Machine-learning estimates, not calculations

compound; space group; system; method; migration barrier [eV]
3C-carborundum; F4̄3m; Pᵢ migration, 1- charge state; ML-HSE06 hybrid DFT; 1.61
rhombohedral lanthanum aluminium oxide; R3̄c; Gaᵢ migration, 3+ charge state; ML-predicted HSE06 hybrid DFT; 0.98
MgO; Fm-3m; Cd migration by the interstitial mechanism, rock-salt, charge 0; estimated r2SCAN meta-GGA; 0.83
monoclinic hafnium(IV) oxide; P2₁/c; Nᵢ migration, 3+ charge state; estimated r2SCAN meta-GGA; 1.9
GeO2; P3121; Cr migration by the interstitial mechanism, α-quartz, charge +1; surrogate HSE06 hybrid DFT; 0.35
rhombohedral yttrium oxide fluoride; R3̄m; Taᵢ migration, neutral charge state; estimated r2SCAN meta-GGA; 1.69
wurtzite beryllium monoxide; P6₃mc; Laᵢ migration, 3+ charge state; ML-HSE06 hybrid DFT; 2.52
β-gallium sesquioxide; C2/m; Bᵢ migration, 1+ charge state; estimated r2SCAN meta-GGA; 1.15